{"compound": "Sr5Sb2O2", "space_group": "P4/mmm", "method": "ML-r2SCAN+rVV10", "static εr": 19}